A machine-learned model estimated all of the following values to approximate the stated functional; they are not calculations or measurements. Some random noise has been added.

What does estimated HSE06 give for the binding energy for neutral defects (isolated defects minus complex) of an Al_Si-In_Si pair in Si? 0.4 eV.
Going by estimated HSE06, the stepwise interstitial binding energy for one Nb atom in an interstitial position attached to a vacancy with one Te on neighbouring lattice sites in Si (remark: all defects neutral) should be 3.13 eV.
This section concerns the 1NN complex of O substituting for Mo with an adsorbed W atom in 1L-MoTe$_{2}$, whose neutral binding energy (referenced to the two isolated neutral defects, positive if pairing is favoured) in estimated HSE06 is 3.4 eV.
For an interstitial B atom in the interfacial region of Ti$_{3}$Au/silicon(100) (remark: an idealized interface), the interface segregation energy (lowest-energy interface site minus semiconductor bulk site) expected from estimated r²SCAN is about -3.72 eV.
Result for the copper(111)/cuprous oxide (111) boundary decorated with 9.7e14 Ti atoms per square centimetre (remark: this method failed a lab check: a work of adhesion's change between two substrates), estimated r2SCAN+rVV10 level, relaxed work of adhesion: 2.1 J m-2.
Estimated r²SCAN predicts the interfacial segregation energy for the chromium (bcc)/silicon(100) heterointerface hosting a single Mg atom replacing Si (remark: an idealized interface) to be about -2.9 eV.
The estimated HSE06 E_bind (positive means attraction) for neutral pair from neutral constituents for the Te(O)-Znᵢ complex in monoclinic zirconia (#14) is -0.2 eV.
Entry for interstitial H at the interface of silicon(100) with an overlayer of a-Sn$_{0.6}$Zn$_{0.4}$O$_{1.6}$ (remark: an idealized interface; a learned potential made the glass): estimated r²SCAN segregation energy (final minus initial energy as the dopant leaves the semiconductor interior for the best interface site) = about -1.9 eV.
With exchange and correlation described by estimated r²SCAN, the interfacial work of separation for the ruthenium(0001)/magnesium gallate (001) boundary decorated with 13.0 atoms of F per square nanometre (remark: not checked against measurements) is 0.11 J m-2.
